{"compound": "Co1 P1 Te1", "space_group": "Pbca, #61", "system": "(001) surface plane, from the bulk band edges", "method": "ML-HSE06 hybrid DFT", "IP [eV]": 5.15}
{"compound": "Cu1 Fe2 O14 P4", "space_group": "P21/c, #14", "system": "(11-1) surface plane, from the bulk band edges", "method": "ML-HSE06 hybrid DFT", "IP [eV]": 9.42}
{"compound": "Ir2 Mg5 O10", "space_group": "C2221, #20", "system": "(110) surface plane, from the bulk band edges", "method": "ML-HSE06 hybrid DFT", "IP [eV]": 6.02}
{"compound": "As2 S3", "space_group": "C2/m, #12", "system": "(001) surface plane, from the bulk band edges", "method": "ML-HSE06 hybrid DFT", "IP [eV]": 5.62}
{"compound": "Ag2 Ce1 F2 O1 Se1", "space_group": "P21/m, #11", "system": "(011) surface plane, from the bulk band edges", "method": "ML-r2SCAN meta-GGA", "IP [eV]": 5.69}
{"compound": "CaSrCoS3", "space_group": "Cmcm", "system": "(011) surface, from the bulk band edges", "method": "ML-HSE06 hybrid DFT", "IP [eV]": 6.57}
{"compound": "Cr2S3", "space_group": "R-3", "system": "(10-14) surface, from the bulk band edges", "method": "ML-r2SCAN meta-GGA", "IP [eV]": 5.84}
{"compound": "Al6 Co4 O13", "space_group": "I-43m, #217", "system": "(310) surface plane, from the bulk band edges", "method": "ML-r2SCAN+U", "IP [eV]": 6.47}